Estimated by a model fitted to DFT

formula; theory; remark; work per unit area to separate the interface into two free surfaces [J/m^2]
VN(100) (Fm-3m)/Ni(110) (Fm-3m) stack; surrogate r²SCAN+rVV10; -; 3
GaGeTe(0001) (R-3m)/Na₃Sb(0001) (P6₃/mmc) stack; surrogate r²SCAN+rVV10; -; 0.3
Cmcm YGe3(010) on P4/mmm TiAl(101); surrogate r²SCAN+rVV10; -; 3.4
GdTaO₄(010) (P2/c)/TeO₂(110) (P4₁2₁2) stack; surrogate r²SCAN+rVV10; -; 0.6
Mo₂N(001) (I4₁/amd)/V(110) (Im-3m) stack; surrogate r²SCAN+rVV10; -; 4.9
Mg(0001) (P6₃/mmc)/V₃Sn(111) (Pm-3n) stack; surrogate r²SCAN+rVV10; -; 2.3
Co₂Si(001) (Pnma)/LaN(100) (Fm-3m) stack; surrogate r²SCAN+rVV10; this method failed a lab check: work of separation; 2.7
BiSe₂(100) (C2/m)/TiO₂(101) (I4₁/amd) stack; surrogate r²SCAN+rVV10; -; 0.3
TaO₂(110) (P4₂/mnm)/CuInTe₂(110) (I-42d) stack; surrogate r²SCAN+rVV10; this method failed a lab check: work of separation; 0.8
Ti₅Si₃(0001) (P6₃/mcm)/Sr₃GaN₃(0001) (P6₃/m) stack; surrogate r²SCAN+rVV10; this method failed a lab check: work of separation; 2.8
Fd-3m NdMg2(110) on I-4 Ni3P(110); surrogate r²SCAN+rVV10; -; 2.7
P63/mmc Mo2GaC(0001) on Fd-3m PrPt2(110); surrogate r²SCAN+rVV10; -; 3.9